Estimates for ideal, clean interfaces

Crystal  Theory  Remark  Result
SiO2(001) (α-cristobalite structure) covered by NiAl(110)  ML-predicted r2SCAN+rVV10  this method failed a lab check: a work of adhesion's change between two substrates  separation work 2.02 J/m2
Pnma La2TiO5(001) on F-43m AlAs(110)  ML-predicted r2SCAN+rVV10  -  ideal work of separation (W_sep) 1.85 J/m2
trigonal La2O2Se(0001)/monoclinic TiS3(001)  ML-predicted r2SCAN+rVV10  -  ideal work of separation (W_sep) 0.5 J/m2
fcc Co(111)/monoclinic ZrO2(110)  ML-predicted r2SCAN+rVV10  this method failed a lab check: work of separation  ideal work of separation (W_sep) 1.26 J/m2
L21 Co2MnAl(100)/fluorite-type NiSi2(111)  ML-predicted r2SCAN+rVV10  -  ideal work of separation (W_sep) 3.61 J/m2
SrMoO4(112) (scheelite structure) covered by Au(111)  ML-predicted r2SCAN+rVV10  this method failed a lab check: a work of adhesion's change between two substrates  separation work 0.53 J/m2
fcc Rh(111)/perovskite YCrO3(110)  ML-predicted r2SCAN+rVV10  this method failed a lab check: work of separation  ideal work of separation (W_sep) 1.57 J/m2
chalcopyrite CuBS2(101)/orthorhombic ScAlN2(010) [wurtzite (10-10)]  ML-predicted r2SCAN+rVV10  -  ideal work of separation (W_sep) 1.92 J/m2